Predictions of a model fitted to DFT for materials that may not exist:

Rh$_4$Ir$_5$Pt [C2/m] by ML-r2SCAN meta-GGA → −ε′/ε″ (633 nm) 0.93